Estimates, from a fitted model

ML-estimated specific resistance [μΩ cm]:
HoMn2Ge2 is 120
Ba₃Na₅Br is 53
ZrNb2 is 58
Rh₁.₀₅Ru₀.₀₃Ge is 140
SrBiPd is 59
Sr₃Ru₄Sn₁₃ is 210
Ba₀.₀₂Nb₄.₇₅Te₄ is 240
K0.97Ni2Tl0.03Se2 is 300
ZrPtMg is 62
CeAl₀.₉₅Si₁.₀₅ is 73
CaEu(BeBi)4 is 180
Cr₄Ir₆N₁₉ is 140
ZnNiSb is 13
Zr₂Al₀.₅₃Sn₀.₄₇C is 40
CeTaCr₁₁ is 57
tetragonal SmRh₂Ge₂ (I4/mmm, #139) is 51